At the ML-r2SCAN with HSE06 band edges level, a germanium dopant on an arsenic site (Ge(As)) in CaGa₂As₂ (R3̄m) (Δμ at the growth limit of lowest defect ΔHf) (remark: further charges may be stable) shows a formation energy ΔEf with the Fermi level at the center of the bandgap of -0.28 eV.
According to an ML model of the study of a defect (r2SCAN+rVV10, against HSE06's band edges), a chromium dopant on a silicon site (Cr(Si)) in SiTeS (P2₁/c) (remark: further charges may be stable) has a ΔEf of the defect at midgap under optimal growth conditions for its formation of 1.60 eV.
According to ML-r2SCAN with HSE06 band edges, a magnesium dopant on an yttrium site (Mg(Y)) in yttrium oxide (Y₂O₃) (Ia3̄) (Δμ at the growth limit of lowest defect ΔHf) (remark: further charges may be stable) has a formation energy ΔEf with the Fermi level at the center of the bandgap of 0.78 eV.
According to an ML model of the study of a defect (r2SCAN, against HSE06's band edges), the hydrogen interstitial (Hᵢ) in Mg₂InSbN₄ (Pmn2₁) (remark: further charges may be stable) has a ΔEf of the defect at midgap under optimal growth conditions for its formation of 0.31 eV.
According to ML-r2SCAN+rVV10 with HSE06 band edges, a native sulfur interstitial (Sᵢ) in Cd₃ZnS₄ (R3̄m) (Δμ at the growth limit of lowest defect ΔHf) (remark: further charges may be stable) has a formation energy ΔEf with the Fermi level at the center of the bandgap of 1.29 eV.
At the ML-r2SCAN with HSE06 band edges level, Zn on Sb's site in CsSb(PO4)2 (P-3) (in the growth that favours it most) (remark: further charges may be stable) shows a formation energy ΔEf with the Fermi level at the center of the bandgap of 3.00 eV.
According to an ML model of the study of a defect (r2SCAN, against HSE06's band edges), N on S's site in Zn8Se7S (F-43m) (remark: further charges may be stable) has a ΔEf of the defect at midgap under optimal growth conditions for its formation of 1.62 eV.
According to ML-r2SCAN with HSE06 band edges, a boron dopant on a nitrogen site (B(N)) in Ca₂TaN₃ (C2/c) (Δμ at the growth limit of lowest defect ΔHf) (remark: further charges may be stable) has a formation energy ΔEf with the Fermi level at the center of the bandgap of 2.80 eV.
At the ML model of the study of a defect (r2SCAN+rVV10, against HSE06's band edges) level, the silver interstitial (Agᵢ) in bismuth telluride (Bi₂Te₃) (C2/m) (remark: further charges may be stable) shows a ΔEf of the defect at midgap under optimal growth conditions for its formation of 0.21 eV.
According to ML-r2SCAN+rVV10 with HSE06 band edges, a platinum dopant on a silver site (Pt(Ag)) in AgCuZnSnTe₄ (I4̄) (Δμ at the growth limit of lowest defect ΔHf) (remark: further charges may be stable) has a formation energy ΔEf with the Fermi level at the center of the bandgap of 1.63 eV.
At the ML-r2SCAN+rVV10 with HSE06 band edges level, magnesium on the beryllium site (Mg(Be)) in MgBeSe₂ (P4̄m2) (Δμ at the growth limit of lowest defect ΔHf) (remark: further charges may be stable) shows a formation energy ΔEf with the Fermi level at the center of the bandgap of -0.05 eV.
At the ML-r2SCAN with HSE06 band edges level, a holmium dopant on a strontium site (Ho(Sr)) in SrY₂Si₃O₁₀ (P1̄) (Δμ at the growth limit of lowest defect ΔHf) (remark: further charges may be stable) shows a formation energy ΔEf with the Fermi level at the center of the bandgap of -0.35 eV.
According to an ML model of the study of a defect (r2SCAN, against HSE06's band edges), the hydrogen interstitial (Hᵢ) in MgIr₂S₄ (Fd3̄m) (remark: further charges may be stable) has a ΔEf of the defect at midgap under optimal growth conditions for its formation of 2.07 eV.
At the ML-r2SCAN+rVV10 with HSE06 band edges level, a bromine dopant on a selenium site (Br(Se)) in calcium selenide (CaSe) (Fm3̄m) (Δμ at the growth limit of lowest defect ΔHf) (remark: further charges may be stable) shows a formation energy ΔEf with the Fermi level at the center of the bandgap of -1.15 eV.
According to ML-r2SCAN+rVV10 with HSE06 band edges, I on Te's site in Ba4In2Te2Se5 (P4/mbm) (in the growth that favours it most) (remark: further charges may be stable) has a formation energy ΔEf with the Fermi level at the center of the bandgap of 0.74 eV.
According to an ML model of the study of a defect (r2SCAN, against HSE06's band edges), interstitial H in ZnGaAsTe (R3m) (remark: further charges may be stable) has a ΔEf of the defect at midgap under optimal growth conditions for its formation of 1.81 eV.
At the ML-r2SCAN with HSE06 band edges level, an indium dopant on a holmium site (In(Ho)) in CsK₂Ho(PO₄)₂ (P3̄m1) (Δμ at the growth limit of lowest defect ΔHf) (remark: further charges may be stable) shows a formation energy ΔEf with the Fermi level at the center of the bandgap of -0.24 eV.
According to an ML model of the study of a defect (r2SCAN, against HSE06's band edges), the hydrogen interstitial (Hᵢ) in lanthanum tantalate (LaTaO₄) (P2₁/c) (remark: further charges may be stable) has a ΔEf of the defect at midgap under optimal growth conditions for its formation of 0.13 eV.
According to ML-r2SCAN with HSE06 band edges, a selenium dopant on a phosphorus site (Se(P)) in CdGeAsP (I2₁2₁2₁) (Δμ at the growth limit of lowest defect ΔHf) (remark: further charges may be stable) has a formation energy ΔEf with the Fermi level at the center of the bandgap of 0.71 eV.
At the ML-r2SCAN with HSE06 band edges level, gallium on the nitrogen site (Ga(N)) in gallium nitride (GaN) (F4̄3m) (Δμ at the growth limit of lowest defect ΔHf) (remark: further charges may be stable) shows a formation energy ΔEf with the Fermi level at the center of the bandgap of 6.15 eV.
At the ML-r2SCAN with HSE06 band edges level, calcium on the germanium site (Ca(Ge)) in NaSrCaGe₄WN₉ (Pc) (Δμ at the growth limit of lowest defect ΔHf) (remark: further charges may be stable) shows a formation energy ΔEf with the Fermi level at the center of the bandgap of 3.67 eV.
At the ML-r2SCAN+rVV10 with HSE06 band edges level, an aluminum monovacancy (V(Al)) in strontium thioaluminate (SrAl₂S₄) (Fddd) (Δμ at the growth limit of lowest defect ΔHf) (remark: further charges may be stable) shows a formation energy ΔEf with the Fermi level at the center of the bandgap of 2.00 eV.
According to ML-r2SCAN+rVV10 with HSE06 band edges, a nickel dopant on an indium site (Ni(In)) in InAl₃Sb₄ (P4̄3m) (Δμ at the growth limit of lowest defect ΔHf) (remark: further charges may be stable) has a formation energy ΔEf with the Fermi level at the center of the bandgap of 1.80 eV.
At the ML-r2SCAN with HSE06 band edges level, Mo on Nb's site in BiNbO4 (P21/c) (in the growth that favours it most) (remark: further charges may be stable) shows a formation energy ΔEf with the Fermi level at the center of the bandgap of -0.81 eV.